Machine-learning estimates, not calculations

According to ML-predicted r²SCAN+rVV10, orthorhombic YGe(111) deposited on tetragonal dititanium nitride (111) has a work per unit area to separate the interface into two free surfaces of 3.2 J/m².